Approximate values from a learned model:

amorphous Ga96Sc4 oxide by ML-DFT-r2SCAN (remark: a learned potential made the glass) => estimated electronic band gap taking tail states into account 3.2 eV
Sr10La3Pa5In2Sb8As12 in P1 by ML-DFT-HSE06 => estimated electronic band gap 0.8 eV
non-crystalline As0.47Te0.26Se0.15Sb0.12 by an ML model of a learned potential => density ρ 5.1 g/cc
ZnAl2Be3SiN6 in Pc by ML-GW (G0W0@r2SCAN) => estimated electronic band gap 6.7 eV
ScIr on ZnTe (001) by ML-DFT-r2SCAN => interfacial energy 0.6 J/m2
GdBi3O6 in Ia-3, Gd_Bi defect, under the most favorable growth conditions for the defect by ML-r2SCAN with HSE06 band edges (remark: further charges may be stable) => energy of defect formation with the Fermi level at the gap centre 0.1 eV
VBiCa2O6 in Cmc21 by ML-DFT-HSE06 => optical permittivity ε_opt 3.7
In3SbSe6 in P-1, Mg_In defect by ML-DFT-HSE06 (remark: further charges may be stable) => transition level ε(0/-) measured from the VBM 0.1 eV
Sr7Be3Sn2Ir8 in P4mm, (101) slab by ML-DFT-r2SCAN => γ_surf 1.0 J/m2
BiAu3Ba4 in I4/mmm by ML-DFT-r2SCAN => bulk elastic modulus 33 GPa
interface of AlGaAs (Al fraction 0.1875) with AlGaAs (Al fraction 0.9375), coherently strained to (001)-oriented Al0.0625Ga0.9375P by ML-HSE06 with spin–orbit coupling (remark: this method failed a lab check) => conduction-band edge of Al0.9375Ga0.0625As above that of Al0.1875Ga0.8125As -0.4 eV
Ti4Y2O11 in C2/c, Y_Ti defect by ML-DFT-HSE06 (remark: further charges may be stable) => transition level ε(+/0) measured from the VBM 0.6 eV
N12H7Cl3 in P-1 by ML-DFT-HSE06 => estimated electronic band gap 4.5 eV
SnZn2Cu6 in C2/m by ML-DFT-r2SCAN => shear elastic modulus 39 GPa
F-43m SiGe(110) on Pbcm CaNb2O4(100) by ML-r2SCAN+rVV10 with HSE06 band edges => valence-band edge of SiGe above that of CaNb2O4 0.2 eV
HgCu2SiTe3S in Cm, Al_i defect by an ML model of the study of a defect (r2SCAN+rVV10, against HSE06's band edges) (remark: further charges may be stable) => ΔEf of the defect at midgap under optimal growth conditions for its formation 3.0 eV